At the ML-r2SCAN with HSE06 band edges level, interstitial H in NbRuSb (space group F-43m) (in the growth that favours it most) (remark: further charges may be stable) shows a formation energy E_f of the defect with charge 0 for a Fermi level at the top of the valence band of 1.74 eV.
According to ML-r2SCAN+rVV10 with HSE06 band edges, P on As's site in Sr3As4 (space group Fdd2) (in the growth that favours it most) (remark: further charges may be stable) has a formation energy E_f of the defect with charge 0 for a Fermi level at the top of the valence band of 0.10 eV.
At the ML-r2SCAN+rVV10 with HSE06 band edges level, O replacing As (OAs) in Ba2In5As5 (space group Pnma) (at the allowed chemical potentials that minimize its formation energy) (remark: further charges may be stable) shows a formation energy E_f of the defect with charge 0 for a Fermi level at the top of the valence band of 1.97 eV.
According to ML-r2SCAN with HSE06 band edges, Nb replacing Zr (NbZr) in zirconium oxide (space group P42/nmc) (at the allowed chemical potentials that minimize its formation energy) (remark: further charges may be stable) has a formation energy E_f of the defect with charge 0 for a Fermi level at the top of the valence band of 1.18 eV.
At the ML-r2SCAN with HSE06 band edges level, Sn replacing As (SnAs) in BeZnGe2As4 (space group I-4) (at the allowed chemical potentials that minimize its formation energy) (remark: further charges may be stable) shows a formation energy E_f of the defect with charge 0 for a Fermi level at the top of the valence band of 1.42 eV.
At the ML-r2SCAN with HSE06 band edges level, Mn vacancy in Li5MnO6 (space group Pnc2) (in the growth that favours it most) (remark: further charges may be stable) shows a formation energy E_f of the defect with charge 0 for a Fermi level at the top of the valence band of 5.23 eV.
According to ML-r2SCAN with HSE06 band edges, interstitial O (O_i) in Rh2O3(II)-type chromic oxide (at the allowed chemical potentials that minimize its formation energy) (remark: further charges may be stable) has a formation energy E_f of the defect with charge 0 for a Fermi level at the top of the valence band of 3.82 eV.
At the ML-r2SCAN with HSE06 band edges level, a Mg-on-Sr antisite (MgSr) in SrMg2N2 (space group P-3m1) (at the allowed chemical potentials that minimize its formation energy) (remark: further charges may be stable) shows a formation energy E_f of the defect with charge 0 for a Fermi level at the top of the valence band of 1.34 eV.
According to ML-r2SCAN+rVV10 with HSE06 band edges, Fe on In's site in In4As3P (space group Pmm2) (in the growth that favours it most) (remark: further charges may be stable) has a formation energy E_f of the defect with charge 0 for a Fermi level at the top of the valence band of 1.62 eV.
According to ML-r2SCAN with HSE06 band edges, a Tb-on-La antisite (TbLa) in LaTbO3 (space group R-3c) (at the allowed chemical potentials that minimize its formation energy) (remark: further charges may be stable) has a formation energy E_f of the defect with charge 0 for a Fermi level at the top of the valence band of 0.39 eV.
At the ML-r2SCAN with HSE06 band edges level, Be vacancy in Be8Zn8Se14SO (space group F-43m) (in the growth that favours it most) (remark: further charges may be stable) shows a formation energy E_f of the defect with charge 0 for a Fermi level at the top of the valence band of 2.14 eV.
According to ML-r2SCAN+rVV10 with HSE06 band edges, a Be-on-Ba antisite (BeBa) in BaBeTe2 (space group Pmn21) (at the allowed chemical potentials that minimize its formation energy) (remark: further charges may be stable) has a formation energy E_f of the defect with charge 0 for a Fermi level at the top of the valence band of 1.36 eV.